Crystal; Symmetry; Case; Theory; Remark; Result
Rb8AlRh7F32; C2; (112) surface; ML-DFT-r2SCAN; -; ionization energy 5.50 eV
BiMn2Te; Pmma; -; ML-DFT-HSE06; -; predicted band gap 0.19 eV
Zn2SiTe4; I-42m; -; ML-r2SCAN and r2SCAN+rVV10; -; electronic permittivity 8.1
Cr32P31Se; P-43m; -; ML-r2SCAN+rVV10; -; formation energy -0.43 eV per atom
Al24SnGe4TcO48; P2; -; ML-DFT-r2SCAN; -; shear modulus 111 GPa
LaYO3 (lanthanum yttrium oxide); Imma; -; ML-DFT-r2SCAN; -; mean lattice thermal conductivity with one isotope of each element at 300 K by the Boltzmann equation in r2SCAN 2.24 W/(m K)
I4_1/amd Mo2N(001) contact to Pmc2_1 AlGaN2(010) [wurtzite (10-10)]; -; -; ML-r2SCAN+rVV10 with HSE06 band edges; this method failed a lab check; electron barrier 1.96 eV
(101)-oriented IrSb surface; Pnma; -; an ML model of the study of adsorption in HSE06+D4 (starting from r2SCAN+rVV10's structures); -; adsorption energy of O by HSE06+D4 1.41 eV
Pt3Sn(111) contact to 1L SnSe; -; -; ML-r2SCAN+rVV10; -; unrelaxed work of separation 1.59 J/m²
Cs3SbSe4; I-42m; Cs diffusion via vacancies, ion charge: 1, path: the easiest; ML-HSE06 on a learned potential's paths; -; migration barrier 0.33 eV
PdSeO3 (palladium selenite); P2_1/m; Cl substituting for O; ML-DFT-HSE06; further charges may be stable; transition level above valence band (+1/0) 1.25 eV
BiAgP2Se6; R-3; -; ML-HSE06, on the structure from r2SCAN+rVV10; -; electronic permittivity in HSE06 8.3
TaFr2I6; I4/mmm; -; ML-r2SCAN+rVV10; -; formation energy -1.11 eV per atom
Cu(111)/LiCl(001) stack; -; -; ML-r2SCAN+rVV10 with HSE06 band edges; -; electron barrier 4.09 eV
Rh2Ca2Si; C2/c; -; ML-DFT-r2SCAN; -; predicted band gap 0.00 eV
Fm-3m Au(100) on Pnma HfSi(210); -; -; ML-r2SCAN+rVV10; this method failed a lab check; work of separation 2.81 J/m²
(100)-oriented Li4SO5 surface; C2/c; from the bulk band edges; ML-DFT-HSE06; -; ionization energy 6.73 eV
SrHfO3–SrxPb1−xSnO3 (x = 0.5) heterointerface, strained to BaHf0.75Sn0.25O3 (001); -; -; an ML model of a dielectric-dependent hybrid with spin–orbit coupling; this method failed a lab check; hole barrier from the first layer into the second -0.78 eV
(114)-oriented Ga4Pd4Y3 surface; Immm; -; ML-DFT-r2SCAN; -; surface energy 1.23 J/m²
GaInMgTe2Se2; C2; -; ML-r2SCAN and r2SCAN+rVV10; -; static dielectric constant 9.7
(110)-oriented ZnCa2O2Cl2 surface; C2/m; -; ML-r2SCAN+rVV10; -; ionization energy 6.28 eV
NiAl(110)/MgTiO3(10−14) stack; -; -; ML-r2SCAN+rVV10; this method failed a lab check; work of separation 0.97 J/m²
Zr3CoN4; C2/m; -; ML-r2SCAN, quasi-harmonic to first order; -; mean linear thermal expansion at 300 K by r2SCAN 7.7 10⁻⁶/K
Ti2Cu3 on β-Ga2O3(100); -; -; ML-DFT-r2SCAN; -; interface energy -2.56 J/m²